* In0.75Al0.1875Ga0.0625As0.75Sb0.25/AlxGa1−xSb (x = 0.5) interface, (001) orientation, at the in-plane lattice constant of InP0.875Sb0.125: ML-HSE06 + SOC (remark: this method failed a lab check) ΔE_v (In0.75Al0.1875Ga0.0625As0.75Sb0.25 relative to Al0.5Ga0.5Sb) -0.32 eV
* Cd0.375Mg0.625S0.125Te0.875/HgxMg1−xTe (x = 0.5625) interface, (001) orientation, at the in-plane lattice constant of Cd0.1875Mg0.8125Te: ML-HSE06 + SOC (remark: this method failed a lab check) ΔE_v (Cd0.375Mg0.625S0.125Te0.875 relative to Hg0.5625Mg0.4375Te) -0.43 eV
* HgxCd1−xSe (x = 0.5)/CdSe1−xTex (x = 0.25) interface, (001) orientation, at the in-plane lattice constant of GaSb: ML-HSE06 + SOC (remark: this method failed a lab check) ΔE_v (Hg0.5Cd0.5Se relative to CdSe0.75Te0.25) -0.07 eV
* InxGa1−xAs (x = 0.75)/In0.6875Al0.3125As0.375Sb0.625 interface, (001) orientation, at the in-plane lattice constant of InP: ML-HSE06 + SOC (remark: this method failed a lab check) ΔE_v (In0.75Ga0.25As relative to In0.6875Al0.3125As0.375Sb0.625) -0.58 eV